Predictions of a model fitted to DFT for materials that may not exist (not calculations):

| formula | space group | method | highest phonon frequency [cm-1] |
|---|---|---|---|
| triclinic Ge8Se7O | P-1 | ML-r²SCAN+rVV10 | 473 |
| La4Te3O4 | C2/m | ML-r²SCAN+rVV10 | 524 |
| trigonal CaBr2 (calcium bromide) | P-3m1 | ML-r²SCAN+rVV10 | 266 |
| tetragonal GeMoO4 | I41md | ML-r²SCAN+U | 789 |